Formula & Functional & Remark & Elastic modulus (E) [GPa] \\
\hline
amorphous Ti0.6Ga0.3Si0.06Sr0.04Ox & ML-r2SCAN+rVV10 & a learned potential made the glass & 110 \\
amorphous B–C (8 at.% B and 92 at.% C, mass density 2.649 g cm⁻³) & ML-r2SCAN+rVV10 & a learned potential made the glass & 439 \\
amorphous Co–As–P (48 at.% Co, 39 at.% As and 13 at.% P, mass density 2.277 g cm⁻³) & ML-r2SCAN+rVV10 & a learned potential made the glass & 109 \\
amorphous Ta0.53La0.21Si0.16Te0.1Ox & ML-r2SCAN+rVV10 & a learned potential made the glass & 76 \\
La–Ti glass (69 at.% La and 31 at.% Ti) & ML-r2SCAN meta-GGA & a learned potential made the glass; the modulus is about 15% above a fully relaxed glass's & 31 \\
amorphous Si–As–Te–Se (34 at.% Si, 18 at.% As, 25 at.% Te and 23 at.% Se) & ML-r2SCAN+rVV10 & a learned potential made the glass & 21 \\
amorphous Ge28Sb12Si6Se54 & ML-r2SCAN+rVV10 & a learned potential made the glass & 23 \\
amorphous La0.6P0.4Ox & ML-r2SCAN+rVV10 & a learned potential made the glass & 67 \\